Machine-learning estimates, not calculations

estimated r2SCAN+rVV10 predicts that monoclinic TiO(20-1)/B2 HoRh(110) has an interface separation energy of 2.54 J m-2.
estimated r2SCAN+rVV10 gives 413 MAX phase AlTi4N3(0001)/cubic CaO(100) (remark: this method failed a lab check: work of separation) an interface separation energy of 0.94 J m-2.
estimated r2SCAN+rVV10 gives the KCl(001) (rock salt type)–Ru(0001) interface (remark: this method failed a lab check: a work of adhesion's change between two substrates) a work of interfacial separation per unit area of 0.49 J m-2.
estimated r2SCAN+rVV10 predicts that orthorhombic CaSO4(010)/half-Heusler LiZnN(100) has an interface separation energy of 0.47 J m-2.
estimated r2SCAN+rVV10 gives orthorhombic Zr3AlN(021)/monoclinic Nb2Se(001) an interface separation energy of 2.31 J m-2.
estimated r2SCAN+rVV10 gives D03 Fe3Si(110)/cubic Cu3TaSe4(110) (remark: this method failed a lab check: work of separation) an interface separation energy of 1.23 J m-2.
estimated r2SCAN+rVV10 gives α-SeO2(100)/trigonal Se(10-10) an interface separation energy of 0.23 J m-2.
estimated r2SCAN+rVV10 gives bcc Mo(100)/rhombohedral Y2C(0001) an interface separation energy of 2.83 J m-2.
estimated r2SCAN+rVV10 predicts that 1T-PtTe2(0001)/bcc Cr(111) has an interface separation energy of 2.63 J m-2.
estimated r2SCAN+rVV10 predicts that I4/mmm MoSi2(001) on F-43m ZnS(110) (remark: this method failed a lab check: work of separation) has an interface separation energy of 1.1 J m-2.
estimated r2SCAN+rVV10 gives cubic HfRu(100)/trigonal ZrS2(0001) (remark: this method failed a lab check: work of separation) an interface separation energy of 2.59 J m-2.
estimated r2SCAN+rVV10 gives tetragonal Ta3B2(100)/rhombohedral SrNiF6(11-20) (remark: this method failed a lab check: work of separation) an interface separation energy of 4.67 J m-2.
estimated r2SCAN+rVV10 gives tetragonal NbP(001)/hexagonal TaSi2(10-11) an interface separation energy of 4.02 J m-2.
estimated r2SCAN+rVV10 gives orthorhombic CaTi2O4(001)/fcc Au(110) an interface separation energy of 2.01 J m-2.
estimated r2SCAN+rVV10 gives Cmcm Hf3AlN(001) on R-3m NaTmS2(0001) (remark: this method failed a lab check: work of separation) an interface separation energy of 1.32 J m-2.
estimated r2SCAN+rVV10 predicts that the MoN(0001) (δ-MoN type)–Ba(110) interface (remark: this method has passed no lab check, and failed one on pairs that react) has a work of interfacial separation per unit area of 2.67 J m-2.
estimated r2SCAN+rVV10 predicts that Sc(0001) on CaF2(110) (fluorite structure) (remark: this method failed a lab check: a work of adhesion's change between two substrates) has a work of interfacial separation per unit area of 1.02 J m-2.
estimated r2SCAN+rVV10 predicts that Fd-3m La2Sn2O7(100) on Fm-3m HoN(100) has an interface separation energy of 1.53 J m-2.
estimated r2SCAN+rVV10 gives MAX-phase V2GaC(0001)/orthorhombic SiSe2(010) (remark: this method failed a lab check: work of separation) an interface separation energy of 2.68 J m-2.
estimated r2SCAN+rVV10 gives P-3m1 Er2O2Se(0001) on P63/mmc InGaO3(0001) an interface separation energy of 1.27 J m-2.
estimated r2SCAN+rVV10 predicts that trigonal Zr5Te6(11-20)/cubic LaPb3(100) has an interface separation energy of 1.56 J m-2.
estimated r2SCAN+rVV10 predicts that trigonal PtSe2(0001)/cubic SrTl(111) has an interface separation energy of 1.14 J m-2.
estimated r2SCAN+rVV10 predicts that hexagonal Tc(0001)/body-centered tetragonal In(001) has an interface separation energy of 2.69 J m-2.
estimated r2SCAN+rVV10 predicts that orthorhombic W2C(010)/cubic LuRh2(111) has an interface separation energy of 4.79 J m-2.
estimated r2SCAN+rVV10 gives hexagonal Nb2AlC(0001)/FeB-type ZrGe(001) an interface separation energy of 3.91 J m-2.
estimated r2SCAN+rVV10 gives cubic SnF3(100)/antiperovskite Na3OCl(110) an interface separation energy of 0.46 J m-2.
estimated r2SCAN+rVV10 predicts that tetragonal AgAlSe2(110)/rhombohedral RbTmO2(0001) has an interface separation energy of 0.24 J m-2.
estimated r2SCAN+rVV10 predicts that Al3Sc(111) on C(0001) (graphite structure) (remark: this method failed its lab check) has a work of interfacial separation per unit area of 0.29 J m-2.
estimated r2SCAN+rVV10 predicts that Cmcm CaAg(001) on Pm-3m TiIr3(100) has an interface separation energy of 3.16 J m-2.
estimated r2SCAN+rVV10 predicts that cubic ScB12(110)/cubic ZnS(100) (remark: this method failed a lab check: work of separation) has an interface separation energy of 1.71 J m-2.
estimated r2SCAN+rVV10 predicts that trigonal ZrS2(0001)/palmierite-type Ba3P2O8(0001) has an interface separation energy of 0.26 J m-2.
estimated r2SCAN+rVV10 gives hexagonal NbB2(11-20)/orthorhombic Ti9Se2(100) an interface separation energy of 5.42 J m-2.